Learned estimates of DFT results for possibly hypothetical materials.

Crystal  Symmetry  System  Method  Remark  Result
Pt2IrO6  Cm  -  ML-r2SCAN meta-GGA  -  compression modulus 125 GPa
YZrP  P4/nmm  -  ML-r2SCAN+rVV10  -  shear modulus 62 GPa
ZrTiSb2  P63mc  -  ML-r2SCAN meta-GGA  -  formation enthalpy -0.72 eV atom⁻¹
amorphous Al2O3-SiO2-MgO (molar ratio 37:41.1:21.9)  -  -  an ML model of a learned potential  -  volumetric mass density 2.67 g cm⁻³
CrTi3(AsO4)6  R3  -  ML-r2SCAN meta-GGA  -  mh* 13.3 m₀
Nd2Hf3WN8  Fddd  -  ML-r2SCAN meta-GGA  -  mh* 0.88 m₀
(001)-oriented Ge4Se3S surface  P-1  from the bulk band edges  ML-HSE06 hybrid DFT  -  ionization potential (IP) 5.08 eV
V2B3/GaP (110)  -  -  ML-r2SCAN meta-GGA  -  interfacial energy 1.71 J/m^2
WB2/GaP (110)  -  -  ML-r2SCAN meta-GGA  -  interfacial energy 1.68 J/m^2
(010)-oriented Lu2Zr3 surface  Cmme  -  ML-r2SCAN meta-GGA  -  WF 3.23 eV
La2CoRh3Si4  P-4m2  -  ML-r2SCAN meta-GGA  -  compression modulus 136 GPa
amorphous Ga49Te43Sn8  -  -  ML-r2SCAN with HSE06's shift  a learned potential made the glass; this method failed a lab check  estimated optical band gap (Tauc) 0.80 eV
ML HfS2 contacted by Tl (0001)  -  -  ML-r2SCAN+rVV10  -  ideal work of separation (unrelaxed) 0.56 J/m^2
titanium(III) oxide  Pnma  neutral vacancy on the Ti sublattice, in the titanium-rich limit  ML-r2SCAN+U  -  E_form 2.85 eV
monolayer ZrS3 on ZrSiTe  -  -  ML-r2SCAN+rVV10 with HSE06 band edges  this method failed a lab check  n-type SBH 0.29 eV
BiIn3Se6  P21/m  -  ML-r2SCAN+rVV10  -  mh* 1.17 m₀
(001)-oriented Mg4TeWS3O19 surface  P21  -  ML-r2SCAN meta-GGA  -  surface formation energy 0.53 J/m^2
In2O2(CO3)  Pbam  -  ML-r2SCAN meta-GGA  -  formation enthalpy -1.65 eV atom⁻¹
ScPt3Si4  P63/m  interchange of one Si atom and one Pt atom, charge: 0  ML-r2SCAN meta-GGA  -  ΔE for site exchange of a nearby atom pair 1.61 eV
amorphous Si0.39Al0.32Hf0.29O1.08N0.51  -  -  ML-r2SCAN with HSE06's shift  a learned potential made the glass; this method failed a lab check  estimated optical band gap (Tauc) 4.40 eV
hexagonal WS2 (0001) with an orthorhombic ZrSi (010) overlayer  -  -  ML-r2SCAN+rVV10 with HSE06 band edges  this method failed a lab check  n-type SBH 0.56 eV
amorphous SiO2-Al2O3 (molar ratio 98:2)  -  -  an ML model of a learned potential  -  volumetric mass density 2.18 g cm⁻³
Au2GeMoO6  C2  neutral vacancy on the O sublattice, in the oxygen-rich limit  ML-r2SCAN meta-GGA  -  E_form 2.93 eV
Th3PN3  P42/mnm  -  ML-r2SCANh  -  formation enthalpy -1.87 eV atom⁻¹